Properties predicted by machine learning for possibly hypothetical materials (not first-principles results).

GaFeRhZr (I-4m2, No. 119) / ML-r²SCAN / estimated bandgap energy 0.00 eV
Sc8C3P4 (R-3m, No. 166) / ML-r²SCAN / modulus of elasticity in shear 68 GPa
PtMnRhO6 (P-31c, No. 163) / ML-HSE06 / estimated bandgap energy 0.00 eV
NiAl(110) on SrMoO4(001) (scheelite structure) / ML-r²SCAN+rVV10 (remark: this method failed a lab check) / interfacial work of separation 0.65 J/m²
crystalline V3SbN4 on amorphous HfO2 / ML-r²SCAN (remark: a learned potential made the glass) / rigid work of separation 1.48 J/m²
amorphous GaO0.96N0.36 / ML-HSE06 (remark: a learned potential made the glass) / estimated band gap E_g including band-tail states 3.18 eV
TiCrCoC (P1), (011) surface / ML-PBEsol / surface formation energy 2.73 J/m²
Ac2O3 (actinium oxide) (P-3m1, No. 164), (01-11) surface / ML-r²SCAN+rVV10 / ionization energy 4.65 eV
Cs2HgPbSe4 (I-42m) / ML-HSE06 / estimated bandgap energy 1.75 eV
WTa3Pb2CdKO16(001) (P-42_1m, No. 113) / ML-r²SCAN / ionization energy 5.52 eV
Bi2PdRuHf2 (I-42d, No. 122), carbon dopant on a bismuth site / ML-r²SCAN with HSE06 band edges (remark: further charges may be stable) / trap level E_t − E_v (0/-) 0.17 eV
CrPdLi4O6 (C2, No. 5) / ML-r²SCAN / effective hole mass 5.8 m_e
Rh2Sb on diamond(110) / ML-r²SCAN with HSE06 band edges (remark: this method failed a lab check) / electron barrier height 4.19 eV
Ti3SSb2O12 (R-3c) / ML-HSE06 / estimated bandgap energy 2.93 eV
Ir (111)/diamond-structured C (111) stack / ML-r²SCAN+rVV10 (remark: this method failed a lab check) / interfacial work of separation 2.42 J/m²
amorphous Si0.65La0.35O1.37N0.3 / ML-r²SCAN (remark: a learned potential made the glass) / E_form -2.85 eV atom⁻¹